Output of a DFT surrogate for materials that may not exist (not calculations)

[ML-r2SCAN] Ba-Co-Cu compound BaCo2Cu3 [P6/mmm, #191]: CIELAB lightness = 78.7
[ML-r2SCAN] bismuth zirconium oxide Bi2ZrO5 [Pmmn, #59]: V/N = 14.7 Å³ per atom